Within ML-r²SCAN+rVV10, a-S45P38Sb17 (remark: a learned potential made the glass) is found to have a density (d) of 3.17 g/cm^3.
amorphous La47Mo40P13 oxide was studied in ML-r²SCAN+rVV10 (remark: a learned potential made the glass), where its density (d) equals 5.48 g/cm^3.
Within ML-r²SCAN, Co78B16P6 metallic glass (remark: a learned potential made the glass) is found to have a density (d) of 8.25 g/cm^3.
Within ML-r²SCAN+rVV10, amorphous La40Ti33Co27 oxide (remark: a learned potential made the glass) is found to have a density (d) of 5.44 g/cm^3.